Properties predicted by machine learning (not calculations)

Task: estimate the ML-r2SCAN result for an Ir1 La3 Zn3(100) slab [C2/m].
Answer: surface energy γ 0.8 J m-2

Task: estimate the ML-r2SCAN result for the neutral point defect V_Ru in Cu1 P2 Ru2 [I4/mmm] (at the Ru-rich extreme).
Answer: formation energy 1.2 eV